Estimates, from a fitted model

Table. ML-estimated ΔH_f [eV/at.].
TlPt intermetallic -0.19
zirconium phosphide (Zr₃P₂) -1.4
TiI₂N₄O₁₇ -0.63
potassium antimonide (K₃Sb₂) -0.53
Se₅O₄F₂₂ -1.5
F4FeGaO -2.6
Si₃Tl 0.15
cubic cobalt indate (Fd-3m, cubic) -1.8